Please note that all values here are machine-learned estimates of the indicated method's results, not actual calculations or measurements. Some random noise has been added.

Within the ML-predicted HSE06 approximation, the neutral-pair binding energy for the Nb_i defect immediately neighbouring the Cl_Si substitutional defect in Si takes the value 2.17 eV.
The ML-predicted HSE06 result for the attachment energy (one extra neutral interstitial joining a neutral cluster, positive if bound) of a single Na interstitial bound to a vacancy whose nearest neighbours include three Zn in Si (Fd-3m) is 3.27 eV.
The ML-predicted HSE06 prediction for the interstitial detachment energy (cost of moving the added interstitial far from the cluster, all species neutral) of interstitial Ag held at a vacancy whose nearest neighbours include two Te in Ge (Fd-3m) is about 2.10 eV.
The ML-predicted HSE06 interstitial trapping energy for the defect in germanium made by adding a single Nb interstitial to the N2V cluster (remark: all defects neutral) is about 4.56 eV.
ML-predicted HSE06 | a pair of adjacent defects in Ge comprising Na substituting for Ge and O at a site normally held by Ge | binding energy (drop in energy from two distant neutral defects to one neutral pair) | about 3.1 eV
ML-predicted HSE06 predicts the defect-pair binding energy for the 1NN complex of the Cu_Si substitutional defect with Ca on the Si sublattice in SiGe (F-43m) (remark: all defects neutral) to be about 0.86 eV.
The ML-predicted HSE06 data give the pair binding energy (energy of the isolated neutral defects minus that of the neutral pair) for a defect pair in SiGe with a single Sn atom replacing Ge next to substitutional S on the Ge site as 0.3 eV.
The pair dissociation energy (energy needed to split the neutral pair into isolated neutral defects) obtained with ML-predicted HSE06 for interstitial Zr and one Be atom in place of a host Si atom on neighbouring sites in SiGe (F-43m) is 2.39 eV.
As for one S atom in an interstitial position immediately neighbouring N at a site normally held by Ge in Ge (Fd-3m), the binding energy (drop in energy from two distant neutral defects to one neutral pair) with ML-predicted HSE06 comes out at 2.1 eV.
The value we adopt for the ML-predicted HSE06 defect binding energy (pair and separate parts all uncharged, positive means bound) of the Ba_Si substitutional defect adjacent to interstitial H in SiGe, ordered as zinc blende (the real alloy is random) is 2.3 eV.
Checked the ML-predicted HSE06 binding energy for SiGe (F-43m) containing the Zr_i defect and the C_Si substitutional defect as nearest neighbours (remark: all defects neutral) and got 0.8 eV.
In ML-predicted HSE06, the neutral binding energy (referenced to the two isolated neutral defects, positive if pairing is favoured) associated with silicon containing Co at an interstitial site and substitutional Ga on the Si site as nearest neighbours is 1.3 eV.
Next is the complex formed when an extra F atom between lattice sites joins a single Sn4V defect in Ge (Fd-3m), where ML-predicted HSE06 puts the incremental binding energy (separate cluster and interstitial minus the combined complex, all neutral) at 1.5 eV.
Modelling a complex of one vacancy and two C on adjoining lattice sites in germanium with an interstitial H atom attached with ML-predicted HSE06, one finds that the attachment energy (one extra neutral interstitial joining a neutral cluster, positive if bound) is about 3.5 eV.
The ML-predicted HSE06 prediction for the defect-defect binding energy of substitutional Y immediately neighbouring a single W interstitial in silicon (remark: all defects neutral) is 2.4 eV.
The interstitial trapping energy that ML-predicted HSE06 assigns to the complex formed when Cr at an interstitial site joins a complex of one vacancy and two Al on adjoining lattice sites in Si (remark: all defects neutral) is about 2.7 eV.
The ML-predicted HSE06 value of the neutral binding energy (referenced to the two isolated neutral defects, positive if pairing is favoured) for H on the Ge sublattice in the first coordination shell of O at an interstitial site in SiGe (F-43m) is 2.1 eV.
The ML-predicted HSE06 data give the complex binding energy (sum of the two neutral formation energies minus that of the neutral pair) for SiGe, ordered as zinc blende (the real alloy is random) containing the Ta-on-Ge substitution and the O interstitial as nearest neighbours as about 2.2 eV.
